Approximate values from a learned model for known or invented materials

an ML model of the study of adsorption in HSE06 (starting from r²SCAN's structures) run on SrAg4Au2(110) surface (space group Cmmm) finished: adsorption energy E_ads of CO calculated with the HSE06 hybrid functional = -0.4 eV
ML-RPBE run on triclinic NiV2O6(1-12) surface finished: energy of nitrogen adsorption with the revised Perdew–Burke–Ernzerhof (RPBE) functional = 2.6 eV
ML-DFT-r2SCAN run on Sc4Si2C(40-1) surface (space group C2/m) finished: energy of hydrogen adsorption with the regularized-restored SCAN (r²SCAN) functional = -1.0 eV
ML-RPBE run on ZrNiZn(012) surface (space group Pnma) finished: energy of hydrogen adsorption with the revised Perdew–Burke–Ernzerhof (RPBE) functional = -0.7 eV
ML-RPBE run on Y2ScPdO (space group P4/mmm), (001) surface finished: energy of oxygen adsorption with the revised Perdew–Burke–Ernzerhof (RPBE) functional = -3.0 eV
an ML model of the study of adsorption in HSE06+D4 (starting from r²SCAN's structures) run on hercynite (FeAl2O4), (100) face finished: OH adsorption energy (HSE06+D4) = -1.0 eV
ML-RPBE run on LiMn2Te4(0001) surface (space group R-3m) finished: *COOH adsorption energy ΔE from RPBE = 0.6 eV
an ML model of the study of adsorption in HSE06+D4 (starting from r²SCAN's structures) run on Mo3CrC4(11-20) surface (space group P-6m2) finished: OH adsorption energy (HSE06+D4) = -1.6 eV
ML-RPBE run on Ti7TaN8 (space group Fm-3m), (111) surface finished: energy of sulfur adsorption with the revised Perdew–Burke–Ernzerhof (RPBE) functional = -2.6 eV
ML-RPBE run on In3Si(001) surface (space group I-42d) finished: *OH adsorption energy ΔE from RPBE = 0.0 eV
ML-DFT-r2SCAN run on Zr2ScN(110) surface (space group Im-3m) finished: energy of hydrogen adsorption with the regularized-restored SCAN (r²SCAN) functional = -1.3 eV
ML-RPBE run on SrMg3Au(10-1) surface (space group P2_1/m) finished: energy of hydrogen adsorption with the revised Perdew–Burke–Ernzerhof (RPBE) functional = -0.2 eV
an ML model of the study of adsorption in HSE06 (starting from r²SCAN's structures) run on MoSbO5(201) surface (space group P-1) finished: adsorption energy E_ads of OH calculated with the HSE06 hybrid functional = 0.6 eV
ML-RPBE run on AgMgTe2(010) surface (space group Amm2) finished: energy of oxygen adsorption with the revised Perdew–Burke–Ernzerhof (RPBE) functional = 0.9 eV
ML-RPBE run on Zn3Fe2SiS8(010) surface (space group Cm) finished: *OH adsorption energy ΔE from RPBE = 0.3 eV
ML-RPBE run on Zr10In3Bi3 (space group P-62m), (11-21) surface finished: energy of oxygen adsorption with the revised Perdew–Burke–Ernzerhof (RPBE) functional = -3.0 eV
an ML model of the study of adsorption in HSE06 (starting from r²SCAN's structures) run on LaMg3Si2 (space group C2/m), (010) surface finished: HSE06 adsorption energy of H = -0.7 eV
ML-RPBE run on Mn2Co5Sn(122) surface (space group Amm2) finished: energy of carbon adsorption with the revised Perdew–Burke–Ernzerhof (RPBE) functional = 1.4 eV
ML-RPBE run on BaPdCu(10-10) surface (space group P-6m2) finished: energy of nitrogen adsorption with the revised Perdew–Burke–Ernzerhof (RPBE) functional = 0.8 eV
an ML model of the study of adsorption in HSE06+D4 (starting from r²SCAN+rVV10's structures) run on Ti6C3S2(001) surface (space group C2/m) finished: ΔE_S* (HSE06+D4) = -3.4 eV
an ML model of the study of adsorption in HSE06 (starting from r²SCAN's structures) run on HfMgTiCrN4(111) surface (space group Cmce) finished: HSE06 adsorption energy of O = -1.1 eV
an ML model of the study of adsorption in HSE06 (starting from r²SCAN's structures) run on Sr2GeSe3F2(011) surface (space group Pnma) finished: adsorption energy E_ads of CO calculated with the HSE06 hybrid functional = -0.2 eV
ML-RPBE run on FeSn(AlS3)2(01-1-1) surface (space group R-3) finished: *CO adsorption energy ΔE from RPBE = -0.5 eV
an ML model of the study of adsorption in HSE06 (starting from r²SCAN's structures) run on AgMnC2(01-18) surface (space group R-3m) finished: HSE06 adsorption energy of H = -0.6 eV